These calculated values have been blurred a little, so none is exact

* monoclinic HfO2 (space group P21/c), Ti on Hf's site next to a vacancy of Hf: approximate HSE06 (remark: the host may rearrange around Ti_Hf–v_Hf(-2); Ti_Hf–v_Hf(-4) may not be converged; Ti_Hf–v_Hf can rearrange into a lower defect) transition level for -2/-4 relative to the VBM 1.83 eV
* 4H-SiC (space group P63mc), Ga substituting for Si immediately neighbouring one H atom in an interstitial position: approximate HSE06 transition level above valence band (0/-2) 2.55 eV